Rough figures, taken from calculations and perturbed at random

Task: estimate the approximate hybrid DFT (HSE06) result for Mg on B's site next to a vacancy of N in h-BN (P63/mmc).
Answer: E_b for Fermi energy at mid-gap (isolated defects minus complex) 4.84 eV

Task: estimate the approximate hybrid DFT (HSE06) result for N on the O site paired with B substituting for Si in sinoite (disilicon dinitride oxide).
Answer: E_b for (B(Si)–N(O))′′ from B(Si)′ + N(O)′ (isolated defects minus complex) -1.3 eV

Q: What does approximate hybrid DFT (HSE06) give for a vacancy on the Si sublattice paired with Ga substituting for Si in 4H-carborundum (P63mc) (remark: Ga_Si–v_Si(-1) can rearrange into a lower defect; Ga_Si–v_Si can rearrange into a lower defect; v_Si can rearrange into a lower defect)?
A: The E_b for (Ga(Si)–V(Si))′ from Ga(Si)′ + V(Si)^{×} (isolated defects minus complex) is -0.02 eV.

Task: estimate the approximate hybrid DFT (HSE06) result for a vacancy on the La sublattice paired with Y substituting for La in hexagonal lanthanum(III) oxide (remark: the host may rearrange around Y_La–v_La(0); the host may rearrange around v_La(0)).
Answer: E_b for (Y(La)–V(La))^{×} from Y(La)^{×} + V(La)^{×} (isolated defects minus complex) 0.27 eV

Q: What does approximate hybrid DFT (HSE06) give for B on Si's site next to Sn on Si's site in α-quartz SiO2 (P3221) (remark: the host may rearrange around B_Si–Sn_Si(+1))?
A: The E_b for (B(Si)–Sn(Si))^{•} from B(Si)^{•} + Sn(Si)^{×} (isolated defects minus complex) is 0.46 eV.

Task: estimate the approximate hybrid DFT (HSE06) result for interstitial O paired with Si substituting for Al in α-aluminium oxide (R-3c).
Answer: E_b for (Si(Al)–O(i))′ from Si(Al)^{•} + O(i)′′ (isolated defects minus complex) 1.09 eV

Task: estimate the approximate hybrid DFT (HSE06) result for Li in an interstitial position paired with an Au substitutional in Si (elemental silicon).
Answer: E_b for (Au(Si)–Li(i))′′ from Au(Si)′ + Li(i)^{•} + 2 e⁻ (isolated defects minus complex) 1.12 eV

Q: What does approximate hybrid DFT (HSE06) give for a vacancy on the Cd sublattice paired with P substituting for Te in CdTe (cadmium(II) telluride) (remark: the host may rearrange around P_Te–v_Cd(+1); P_Te–v_Cd can rearrange into a lower defect; the host may rearrange around P_Te(+1))?
A: The E_b for (P(Te)–V(Cd))^{•} from P(Te)^{•} + V(Cd)^{×} (isolated defects minus complex) is 1.37 eV.

Task: estimate the approximate hybrid DFT (HSE06) result for Ga on Ge's site next to interstitial H in diamond-cubic Ge (Fd-3m).
Answer: E_b for (Ga(Ge)–H(i))^{×} from Ga(Ge)′ + H(i)^{•} (isolated defects minus complex) 0.74 eV

Task: estimate the approximate hybrid DFT (HSE06) result for a vacancy on the O sublattice paired with La substituting for Hf in hafnon (hafnium(IV) silicate).
Answer: E_b for (La(Hf)–V(O))′′′ from La(Hf)′ + V(O)′′ (isolated defects minus complex) -0.17 eV

Task: estimate the approximate hybrid DFT (HSE06) result for a vacancy on the Zr sublattice paired with Nb substituting for Zr in monoclinic zirconium oxide (P21/c) (remark: the host may rearrange around Nb_Zr–v_Zr(0); the host may rearrange around v_Zr(0); v_Zr can rearrange into a lower defect).
Answer: E_b for neutral pair from neutral constituents (isolated defects minus complex) 2.61 eV

Q: What does approximate hybrid DFT (HSE06) give for a vacancy on the Hf sublattice paired with Sn substituting for Hf in baddeleyite-type hafnium dioxide (remark: the host may rearrange around Sn_Hf–v_Hf(-2); Sn_Hf–v_Hf can rearrange into a lower defect; the host may rearrange around v_Hf(-2))?
A: The E_b for (Sn(Hf)–V(Hf))′′ from Sn(Hf)^{×} + V(Hf)′′ (isolated defects minus complex) is 0.15 eV.

Q: What does approximate hybrid DFT (HSE06) give for Ta substituting for Hf paired with Al substituting for Hf in ordered Hf0.5Zr0.5O2 (Pc) (an ordered alloy) (remark: some electrons of Al_Hf–Ta_Hf(-4) may be the host's own; Al_Hf–Ta_Hf(-4) may not be converged; some electrons of Ta_Hf(-3) may be the host's own)?
A: The E_b for (Al(Hf)–Ta(Hf))′′′′ from Al(Hf)′ + Ta(Hf)′′′ (isolated defects minus complex) is 0.01 eV.

Task: estimate the approximate hybrid DFT (HSE06) result for H in an interstitial position paired with a vacancy on the W sublattice in 2H-tungsten(IV) selenide (P63/mmc).
Answer: E_b for neutral pair from neutral constituents (isolated defects minus complex) 1.77 eV

Q: What does approximate hybrid DFT (HSE06) give for Sn substituting for In paired with Sn substituting for In in InGaZnO4 (indium gallium zinc oxide) (P2/m) (an ordered alloy)?
A: The E_b for (Sn(In)–Sn(In))^{••} from Sn(In)^{•} + Sn(In)^{•} (isolated defects minus complex) is -0.31 eV.

Q: What does approximate hybrid DFT (HSE06) give for N substituting for As paired with As on the Ga site in GaAs (gallium monoarsenide)?
A: The E_b for Fermi energy at mid-gap (isolated defects minus complex) is 0.84 eV.

Task: estimate the approximate hybrid DFT (HSE06) result for Zn on Ga's site next to Zr on Ga's site in β-Ga2O3 (C2/m).
Answer: E_b for (Zn(Ga)–Zr(Ga))^{•} from Zn(Ga)^{×} + Zr(Ga)^{•} (isolated defects minus complex) 0.26 eV

Q: What does approximate hybrid DFT (HSE06) give for a vacancy on the Zn sublattice paired with In substituting for Zn in ZnSe (zinc monoselenide) (remark: the host may rearrange around In_Zn–v_Zn(+1))?
A: The E_b for (In(Zn)–V(Zn))^{•} from In(Zn)^{•} + V(Zn)^{×} (isolated defects minus complex) is 0.44 eV.

Q: What does approximate hybrid DFT (HSE06) give for Ti on In's site next to interstitial H in bixbyite In2O3 (Ia-3)?
A: The E_b for neutral pair from neutral constituents (isolated defects minus complex) is -0.13 eV.

Q: What does approximate hybrid DFT (HSE06) give for H in an interstitial position paired with Si on the N site in β-trisilicon tetranitride (P63/m)?
A: The E_b for neutral pair from neutral constituents (isolated defects minus complex) is 3.42 eV.

Q: What does approximate hybrid DFT (HSE06) give for H in an interstitial position paired with Be substituting for In in InP (indium monophosphide)?
A: The E_b for (Be(In)–H(i))^{×} from Be(In)′ + H(i)^{•} (isolated defects minus complex) is 0.7 eV.

Q: What does approximate hybrid DFT (HSE06) give for Te substituting for P paired with Mg substituting for Ga in GaP (gallium monophosphide)?
A: The E_b for (Mg(Ga)–Te(P))^{×} from Mg(Ga)′ + Te(P)^{•} (isolated defects minus complex) is 0.57 eV.

Q: What does approximate hybrid DFT (HSE06) give for H in an interstitial position paired with Cl substituting for Te in ZnTe (zinc telluride)?
A: The E_b for (Cl(Te)–H(i))^{×} from Cl(Te)^{•} + H(i)′ (isolated defects minus complex) is 1.43 eV.

Q: What does approximate hybrid DFT (HSE06) give for H in an interstitial position paired with Sb substituting for Sn in cassiterite (tin(IV) oxide)?
A: The E_b for (Sb(Sn)–H(i))^{••} from Sb(Sn)^{•} + H(i)^{•} (isolated defects minus complex) is -0.02 eV.

Task: estimate the approximate hybrid DFT (HSE06) result for H in an interstitial position paired with Al substituting for Zn in cubic zinc(II) sulfide.
Answer: E_b for (Al(Zn)–H(i))^{×} from Al(Zn)^{•} + H(i)′ (isolated defects minus complex) 0.54 eV

Task: estimate the approximate hybrid DFT (HSE06) result for interstitial N paired with As substituting for N in GaN (gallium mononitride).
Answer: E_b for (As(N)–N(i))^{×} from As(N)^{×} + N(i)^{×} (isolated defects minus complex) -0.25 eV

Q: What does approximate hybrid DFT (HSE06) give for a vacancy on the Zn sublattice paired with a vacancy on the Zn sublattice in ZnO (zinc monoxide) (remark: v_Zn–v_Zn(-4) may not be converged)?
A: The E_b for (V(Zn)–V(Zn))′′′′ from V(Zn)′′ + V(Zn)′′ (isolated defects minus complex) is -1.59 eV.

Task: estimate the approximate hybrid DFT (HSE06) result for Be on Ga's site next to a vacancy of Ga in CuAu-I ordered InGaAs2 (P-4m2) (an ordered alloy) (remark: Be_Ga–v_Ga(0) can rearrange into a lower defect; the host may rearrange around Be_Ga–v_Ga(0); Be_Ga–v_Ga can rearrange into a lower defect; v_Ga can rearrange into a lower defect).
Answer: E_b for (Be(Ga)–V(Ga))^{×} from Be(Ga)′ + V(Ga)′ + 2 h⁺ (isolated defects minus complex) 0.19 eV

Task: estimate the approximate hybrid DFT (HSE06) result for interstitial C paired with an As substitutional in diamond (carbon).
Answer: E_b for neutral pair from neutral constituents (isolated defects minus complex) 5.26 eV

Q: What does approximate hybrid DFT (HSE06) give for Si on Al's site next to a vacancy of Al in rhombohedral LaAlO3 (R-3c) (remark: the host may rearrange around Si_Al–v_Al(+2); the host may rearrange around v_Al(+1))?
A: The E_b for (Si(Al)–V(Al))^{••} from Si(Al)^{•} + V(Al)^{•} (isolated defects minus complex) is -0.18 eV.

Task: estimate the approximate hybrid DFT (HSE06) result for Sn substituting for Ge paired with C substituting for Si in zinc-blende Si0.5Ge0.5 (F-43m) (an ordered alloy) (remark: C_Si–Sn_Ge(0) can rearrange into a lower defect; C_Si(0) can rearrange into a lower defect; Sn_Ge(0) can rearrange into a lower defect).
Answer: E_b for neutral pair from neutral constituents (isolated defects minus complex) 0.57 eV